Surrogate-model predictions

{"compound": "Fddd Ag2SO4(011) on Pnma Sb2Se3(100)", "method": "surrogate r2SCAN+rVV10", "interface separation energy [J m⁻²]": 0.48}
{"compound": "hexagonal BeO (0001)B deposited on cubic CdTe (111)B", "method": "surrogate r2SCAN+rVV10", "interface separation energy [J m⁻²]": 0.63}
{"compound": "L21 Co2MnSn (100) deposited on hexagonal Ho (0001)", "method": "surrogate r2SCAN+rVV10", "interface separation energy [J m⁻²]": 3.88}
{"compound": "β-ZrMo2O8 (20-1) deposited on hexagonal Si3N4 (0001)", "method": "surrogate r2SCAN+rVV10", "interface separation energy [J m⁻²]": 2.77}
{"compound": "C2 Ni5Ge3(100) on P-6m2 InSe(0001)", "method": "surrogate r2SCAN+rVV10", "remark": "this method failed a lab check: work of separation", "interface separation energy [J m⁻²]": 0.89}
{"compound": "Cmcm ZrSi2(021) on P63/mmc Ho(10-10)", "method": "surrogate r2SCAN+rVV10", "interface separation energy [J m⁻²]": 3.16}
{"compound": "Fm-3m PbSe(100) on Fm-3m PbS(110)", "method": "surrogate r2SCAN+rVV10", "interface separation energy [J m⁻²]": 0.45}
{"compound": "Fm-3m Au(111) on R-3m Ge4As2Te7(0001)", "method": "surrogate r2SCAN+rVV10", "remark": "this method failed a lab check: work of separation", "interface separation energy [J m⁻²]": 0.79}
{"compound": "rhombohedral SrCN2 (01-12) deposited on tetragonal AgLaOS (001)", "method": "surrogate r2SCAN+rVV10", "interface separation energy [J m⁻²]": 0.8}
{"compound": "hexagonal Sm (0001) deposited on hexagonal Sc5Ge3 (10-11)", "method": "surrogate r2SCAN+rVV10", "interface separation energy [J m⁻²]": 2.2}
{"compound": "cubic ScPt3 (100) deposited on hexagonal Ru (10-11)", "method": "surrogate r2SCAN+rVV10", "interface separation energy [J m⁻²]": 4.53}
{"compound": "α-W (111) deposited on cubic FeRh (100)", "method": "surrogate r2SCAN+rVV10", "interface separation energy [J m⁻²]": 5.83}
{"compound": "orthorhombic Pd3S (110) deposited on hexagonal TaB2 (10-11)", "method": "surrogate r2SCAN+rVV10", "interface separation energy [J m⁻²]": 2.58}
{"compound": "Pbcn BiVO4(010) on I41/a CaZnF4(001)", "method": "surrogate r2SCAN+rVV10", "interface separation energy [J m⁻²]": 1.09}
{"compound": "α-Li2O (111) deposited on hexagonal AlN (11-20)", "method": "surrogate r2SCAN+rVV10", "interface separation energy [J m⁻²]": 1.37}
{"compound": "hexagonal AlB2 (10-11) deposited on hexagonal MoSe2 (0001)", "method": "surrogate r2SCAN+rVV10", "remark": "this method failed a lab check: work of separation", "interface separation energy [J m⁻²]": 0.4}